Output of a DFT surrogate for known or invented materials (not simulated directly):

* BeZnPt2Br12 in P-1, triclinic, neutral bromine vacancy, μ_Br at the Br-rich limit: ML-r2SCAN+rVV10 formation enthalpy 1.39 eV
* Fe14Si4Te5 in Cmmm, orthorhombic, neutral tellurium vacancy, μ_Te at the Te-rich limit: ML-DFT-r2SCAN formation enthalpy 1.82 eV